{"compound": "LiTa2Se4", "space_group": "P-3m1", "method": "ML-r2SCAN+rVV10", "energy of formation [eV/atom]": -1.04}